However they are worded, all statements below give machine-learned estimates of the named method's results, not calculations or measurements. Some random noise has been added.

In ML-estimated HSE06, the pairing energy for neutral defects (positive means attraction) associated with interstitial B next to interstitial Pd in α-quartz SiO2 (P3221) is 2.95 eV.
The ML-estimated r2SCAN number for the segregation energy (best interface site versus semiconductor bulk, negative values favour pile-up) of Si occupying one Ge site at the Bi/Ge(111) interface (remark: an idealized interface) is 0.24 eV.
Within ML-estimated HSE06, the binding energy of the complex (positive = bound) for neutral pair from neutral constituents for Ru on Si's site next to interstitial S in diamond cubic Si (Fd-3m) comes to 1.4 eV.
Density functional theory with ML-estimated HSE06 puts the binding energy (positive if they attract) (between neutral defects) for substitutional arsenic neighboring substitutional molybdenum (AsGe–MoGe) in Ge at 1.8 eV.
For a system consisting of the As_Si substitutional defect at the interface between YRh and Si(001) (remark: an idealized interface), the ML-estimated r2SCAN interfacial segregation energy is about -0.7 eV.
Applied to Cd on Al's site next to interstitial Pt in wurtzite AlN (P63mc), ML-estimated HSE06 gives the pair binding energy for neutral pair from neutral constituents (positive means attraction) as about 4.76 eV.
At the ML-estimated r2SCAN level, the interfacial work of separation for a film of Co(0001) on PtCoO2(01-12) with F at 4.3 atoms per nm² at the interface (remark: not checked against measurements) is 1.7 J m⁻².
If ML-estimated r2SCAN is used for one Pt atom in an interstitial position located at the Ge(110)/VSi2 boundary (remark: an idealized interface), the resulting bulk-to-interface transfer energy (dopant energy at the best interface site minus that in the semiconductor) is -2.6 eV.
The ML-estimated HSE06 functional places the pairing energy (> 0 is attractive) for neutral defects for a complex of substitutional Li and a Ru interstitial in diamond cubic Si at 2.6 eV.
[ML-estimated HSE06] The pairing energy (neutral defects, energy cost of separating the pair) for bromine at the nitrogen position adjacent to interstitial sodium in zinc-blende BN is about 0.5 eV.
For Te on a host lattice site at the Ge(001) face beneath a layer of CaGe (remark: an idealized interface), ML-estimated r2SCAN gives the interfacial segregation energy (energy at the preferred interface site, taking the semiconductor interior as zero) as -2.85 eV.
Note that the ML-estimated HSE06 binding energy (positive if they attract) (between neutral defects) for the vacancy-Ba pair (V_Al–Ba_La) in rhombohedral lanthanum aluminium oxide (R3̄c, No. 167) is about -1.0 eV.
In the ML-estimated r2SCAN description of a-Hf0.5Zr0.5O1.45N0.36 on Si(001) with interstitial N at the interface (remark: an idealized interface; a learned potential made the glass), the solute segregation energy (energy with the dopant at its preferred interface site less that with it in the semiconductor) is -1.10 eV.
Within ML-estimated HSE06, the binding energy (positive if they attract) (between neutral defects) for the ruthenium–chlorine complex (Ru<sub>Zr</sub>–Cl<sub>i</sub>) in zircon-type ZrSiO<sub>4</sub> comes to 3.06 eV.
